Properties predicted by machine learning (not first-principles results)

InAgGe₂Se₆ (No. 2) / ML-r2SCAN + spin-orbit coupling / conduction band spin-splitting energy 0.0 meV
WCoKO₅ (No. 15) / ML-r2SCAN + spin-orbit coupling / conduction band spin-splitting energy 0.0 meV
C₁₂H₉Br₂O₄P (No. 156) / ML-r2SCAN + spin-orbit coupling / conduction band spin-splitting energy 0.0 meV
B₁₈H₁₄As₂O₂Se₂ (No. 14) / ML-r2SCAN + spin-orbit coupling / conduction band spin-splitting energy 0.0 meV
Cs2NaCa2CdAs3 (P-1) / ML-r2SCAN + spin-orbit coupling / conduction band spin-splitting energy 0.0 meV
ordered TcBr₀.₅Cl₁.₅ (No. 187) / ML-r2SCAN + spin-orbit coupling / conduction band spin-splitting energy 0.2 meV
HfFeBi2Mo3O16 (I41md) / ML-r2SCAN + spin-orbit coupling / conduction band spin-splitting energy 5.6 meV
MoInAgO₅ (No. 15) / ML-r2SCAN + spin-orbit coupling / conduction band spin-splitting energy 0.0 meV